Estimates from a network trained on simulations for materials that may not exist (not calculations)

gallium silicide Ga$_5$Si$_3$ (No. 140), (001)-oriented surface by ML-r²SCAN -> surface energy γ 0.63 J m-2
BaCdSiTe$_4$(312) (No. 23) by ML-r2SCAN+rVV10 -> surface energy γ 0.39 J m-2
intermetallic AgAu$_3$Ga$_4$(101) (No. 123) by ML-r²SCAN -> surface energy γ 0.65 J m-2
CaAcGaTiO$_6$(211) (No. 129) by ML-r²SCAN -> surface energy γ 1.33 J m-2
Pr2Sc2Ag (P4/mbm), (100) surface by ML-r²SCAN -> surface energy γ 0.99 J m-2
intermetallic Ta$_5$Ag$_3$(101) (No. 140) by ML-r2SCAN+rVV10 -> surface energy γ 2.32 J m-2
Tl2ZnSiTe4 (I-42m), (110) surface by ML-r²SCAN -> surface energy γ 0.16 J m-2
Na$_4$TeO$_5$(11$\bar{1}$) (No. 2) by ML-r2SCAN+rVV10 -> surface energy γ 0.82 J m-2
CuBa4S5 (P-1), (01-3) surface by ML-r2SCAN+U -> surface energy γ 0.40 J m-2
RbAg$_{15}$Ga$_{16}$Se$_{24}$O$_8$(10$\bar{1}$) (No. 1) by ML-r²SCAN -> surface energy γ 0.40 J m-2
LiPd2Tl (I4/mmm), (211) surface by ML-r²SCAN -> surface energy γ 1.02 J m-2
intermetallic ThNiZn$_2$(010) (No. 63) by ML-r²SCAN -> surface energy γ 1.33 J m-2
intermetallic Y$_2$Rh$_3$AuZn$_2$(001) (No. 123) by ML-r2SCAN+rVV10 -> surface energy γ 1.65 J m-2
Sn6P14Pt6Pb3S9 (P1), (110) surface by ML-r2SCAN+rVV10 -> surface energy γ 0.97 J m-2
intermetallic PaCu$_2$Sn(111) (No. 225) by ML-GGA-PBEsol -> surface energy γ 1.40 J m-2
intermetallic Mg$_5$WIr$_6$(10$\bar{1}$2) (No. 194) by ML-GGA-PBEsol -> surface energy γ 2.06 J m-2
intermetallic HfFeAl$_2$(111) (No. 123) by ML-r²SCAN -> surface energy γ 1.79 J m-2
intermetallic Sr$_3$PdZn$_2$(010) (No. 62) by ML-r²SCAN -> surface energy γ 0.51 J m-2
ZrSe$_2$S(10$\bar{2}$) (No. 11) by ML-r2SCAN+rVV10 -> surface energy γ 0.28 J m-2
NiMoO4 (I41/amd), (310) surface by ML-r²SCAN -> surface energy γ 0.50 J m-2
lithium rhodium oxide Li$_3$RhO$_4$ (No. 12), (10$\bar{1}$)-oriented surface by ML-r²SCAN -> surface energy γ 0.79 J m-2
Ti$_3$Mo$_2$GeC$_4$(10$\bar{1}$0) (No. 194) by ML-r²SCAN -> surface energy γ 1.97 J m-2
intermetallic Y$_3$Tc(001) (No. 11) by ML-r²SCAN -> surface energy γ 0.87 J m-2
Cs2LiBiBr6 (Fm-3m), (110) surface by ML-r2SCAN+rVV10 -> surface energy γ 0.26 J m-2